Bi2TiTeO8 (P-1) by ML-HSEsol → static εr 41.5
Rh2Pt5Cu2 (C2/m) by ML-DFT-r2SCAN → formation energy per atom -0.06 eV per atom
RaSnO3 (Imma) by ML-DFT-HSE06 → formation energy per atom -2.11 eV per atom
largely disordered AgPb on amorphous ZrO2, with 4.5 O/nm² at the interface by ML-DFT-r2SCAN (remark: a learned potential made the glass) → unrelaxed work of separation 2.47 J/m²
WSi2 (110) (molybdenum disilicide structure) covered by Au (001) by ML-r2SCAN+rVV10 (remark: this method failed a lab check) → W_sep 2.69 J/m²
amorphous (GeO2)0.639(Ga2O3)0.183(TiO2)0.178 by ML-r2SCAN+rVV10 (remark: a learned potential made the glass) → tensile modulus 68 GPa
W7Mo7Au3Al4B14 (Amm2) by ML-DFT-PBEsol → shear modulus 143 GPa
TaAl3 on H-terminated diamond(001) by ML-r2SCAN with HSE06 band edges (remark: this method failed a lab check) → electron Schottky barrier 4.86 eV